Task: estimate the ML-DFT (r2SCAN) result for intermetallic NbRu6Zn5 (No. 65).
Answer: reflectance (λ = 633 nm) 50 %

Task: estimate the ML-r²SCAN+rVV10 result for Ge14H20CoCuN4O12 (P-1).
Answer: spontaneous magnetization 0.02 T

Task: estimate the ML-DFT (r2SCAN) result for Ca4SnS (P4/mmm).
Answer: fraction of incident sunlight absorbed by an opaque specimen 68 %

Q: What does ML-DFT (r2SCAN) give for Ti2NbGe6 (titanium niobium germanide) (No. 187)?
A: The electrical resistivity times electron MFP is 20 ×10⁻¹⁶ Ω m².